Predictions of a model fitted to DFT:

When Vac_{Cs}^{×} in monoclinic CsSrFe3O6 in #4 (μ_Cs at the Cs-rich limit) is calculated with ML-r²SCAN+U, the defect formation energy is 4.41 eV.
We ran ML-DFT-r2SCAN on a neutral N vacancy in Ca5Y6MgN9 in Cmme (N-rich) and found that its defect formation energy is 3.75 eV.
When Vac_{Ge}^{×} in rhombohedral NaGeAsTe in #160 (μ_Ge at the Ge-rich limit) is calculated with ML-r²SCAN+rVV10, the defect formation energy is 0.90 eV.
We ran ML-DFT-r2SCAN on Va_{V}^{×} in cubic MgV3H4 in #221 (μ_V at the V-rich limit) and found that its defect formation energy is 1.48 eV.
We ran ML-r²SCAN+rVV10 on Vac_{Te}^{×} in monoclinic PdAuTe4 in #12 (μ_Te at the Te-rich limit) and found that its defect formation energy is 0.92 eV.
When Vac_{Mn}^{×} in hexagonal YPd3Mn2 in #194 (μ_Mn at the Mn-rich limit) is calculated with ML-DFT-r2SCAN, the defect formation energy is 1.47 eV.
When Vac_{O}^{×} in trigonal Ba3Rh3NbGe2O14 in #150 (μ_O at the O-rich limit) is calculated with ML-DFT-HSE06, the defect formation energy is 2.92 eV.
When a neutral Te vacancy in Ba10P2Te7 in P21/c (Te-rich) is calculated with ML-DFT-r2SCAN, the defect formation energy is 4.34 eV.
When Vac_{O}^{×} in tetragonal PrRh2O4 in #139 (μ_O at the O-rich limit) is calculated with ML-DFT-r2SCAN, the defect formation energy is 3.22 eV.
When a neutral O vacancy in CaMn3O6 in Cmc21 (O-rich) is calculated with ML-DFT-r2SCAN, the defect formation energy is 2.57 eV.
We ran ML-DFT-r2SCAN on Vac_{O}^{×} in tetragonal CaLa2Cu2O6 in #139 (μ_O at the O-rich limit) and found that its defect formation energy is 2.68 eV.
When Vac_{Cs}^{×} in tetragonal CsSn2Br5 in #140 (μ_Cs at the Cs-rich limit) is calculated with ML-r²SCAN+rVV10, the defect formation energy is 5.03 eV.
When Vac_{Te}^{×} in tetragonal CdBeTe2 in #92 (μ_Te at the Te-rich limit) is calculated with ML-r²SCAN+rVV10, the defect formation energy is 2.57 eV.
When Vac_{O}^{×} in monoclinic SrHf(PO4)2 in #12 (μ_O at the O-rich limit) is calculated with ML-DFT-r2SCAN, the defect formation energy is 4.67 eV.
When a neutral Pt vacancy in Pt12InSn3 in P4/mmm (Pt-rich) is calculated with ML-DFT-r2SCAN, the defect formation energy is 0.55 eV.
We ran ML-DFT-r2SCAN on Vac_{Cu}^{×} in orthorhombic FrCu5S3 in #51 (μ_Cu at the Cu-rich limit) and found that its defect formation energy is -0.21 eV.
When Vac_{O}^{×} in tetragonal NH4AlGeO4 in #82 (μ_O at the O-rich limit) is calculated with ML-DFT-r2SCAN, the defect formation energy is 3.66 eV.
We ran ML-DFT-r2SCAN on Vac_{Ge}^{×} in tetragonal Sr5Ge3 in #130 (μ_Ge at the Ge-rich limit) and found that its defect formation energy is 2.00 eV.
We ran ML-DFT-r2SCAN on Vac_{O}^{×} in hexagonal CaBaOS in #186 (μ_O at the O-rich limit) and found that its defect formation energy is 6.29 eV.
When Vac_{Se}^{×} in rhombohedral Ca2MgZnAs2Se in #160 (μ_Se at the Se-rich limit) is calculated with ML-DFT-r2SCAN, the defect formation energy is 5.24 eV.
When Vac_{Sr}^{×} in cubic SrZn3Te4 in #215 (μ_Sr at the Sr-rich limit) is calculated with ML-r²SCAN+rVV10, the defect formation energy is 4.23 eV.
When Vac_{N}^{×} in orthorhombic Zr2AlN in #40 (μ_N at the N-rich limit) is calculated with ML-DFT-r2SCAN, the defect formation energy is 4.28 eV.
When Vac_{Pa}^{×} in monoclinic Pb3Pa2Se8 in #12 (μ_Pa at the Pa-rich limit) is calculated with ML-r²SCAN+rVV10, the defect formation energy is 6.71 eV.
When a neutral W vacancy in LaWSe3 in R-3 (W-rich) is calculated with ML-DFT-r2SCAN, the defect formation energy is 0.04 eV.
We ran ML-DFT-r2SCAN on Vac_{N}^{×} in cubic Mo3Hf2N in #213 (μ_N at the N-rich limit) and found that its defect formation energy is 3.59 eV.
When Vac_{Re}^{×} in hexagonal ReAl2 in #180 (μ_Re at the Re-rich limit) is calculated with ML-DFT-r2SCAN, the defect formation energy is 1.90 eV.
We ran ML-DFT-r2SCAN on a neutral Ag vacancy in Ag2BaGeS4 in Ama2 (Ag-rich) and found that its defect formation energy is 0.69 eV.
When a neutral O vacancy in Ac6TaO12 in Cm (O-rich) is calculated with ML-DFT-r2SCAN, the defect formation energy is -0.20 eV.
We ran ML-r²SCAN+rVV10 on Vac_{Te}^{×} in rhombohedral ScY3Te6 in #166 (μ_Te at the Te-rich limit) and found that its defect formation energy is 3.65 eV.
We ran ML-DFT-r2SCAN on a neutral Ra vacancy in Ra2GaTaO6 in Fm-3m (Ra-rich) and found that its defect formation energy is 9.37 eV.
When Vac_{O}^{×} in cubic LaCu6O8 in #225 (μ_O at the O-rich limit) is calculated with ML-DFT-r2SCAN, the defect formation energy is 2.34 eV.
We ran ML-DFT-r2SCAN on Va_{Nb}^{×} in Wadsley–Roth Nb9VO25 (μ_Nb at the Nb-rich limit) and found that its defect formation energy is 13.45 eV.